Machine-learning estimates for materials that may not exist (not calculations).

Fm-3m Al(111) on P41212 SiO2(001) by ML-r²SCAN+rVV10 with HSE06 band edges (remark: this method failed a lab check) → n-type Schottky barrier 2.97 eV
Mn3Ge [P42/n] by ML-r2SCAN → bulk modulus 77 GPa
BiHgSrK [F-43m] by ML-r²SCAN+rVV10 → effective mass (holes) 0.277 m0
Rh4Zn5Ca2Se12O [Cm], selenium antisite on the zinc site (SeZn) by ML-r²SCAN with HSE06 band edges (remark: further charges may be stable) → ε(+/0) − Ev 0.50 eV
Ba2TiS4 [Pnma] by ML-HSE06 → electronic dielectric constant 5.03
strontium tetrafluoroborate (Sr(BF4)2) [C2/m] by ML-HSE06 → estimated band gap Eg 10.32 eV
amorphous Ge50S50 by ML-HSE06 (remark: a learned potential made the glass) → estimated bandgap energy with band tails omitted 2.11 eV
Ca2N/Si(110) Schottky junction by ML-r²SCAN with HSE06 band edges (remark: this method failed a lab check) → n-type Schottky barrier 0.57 eV